Machine-learning estimates, not calculations

4H-SiC, complex of a Si atom occupying a C site and Te substituting for Si; surrogate HSE06; defect-pair binding energy for Si_C(0) + Te_Si(0) → Si_C–Te_Si(0) 0.72 eV
monoclinic ZrO2, substitutional Nb on the Zr sublattice next to Se replacing an O atom; estimated HSE06 (remark: shallow levels aren't counted); transition level above valence band (-1/-2) 5.21 eV
bixbyite Y2O3, Ba on Y's site next to C on O's site; estimated HSE06; neutral-state association energy 3.25 eV
monoclinic HfO2 (P21/c), vacancy of Hf next to interstitial O; estimated HSE06 (remark: shallow levels aren't counted); (+1/0) level measured from the valence band maximum 1.06 eV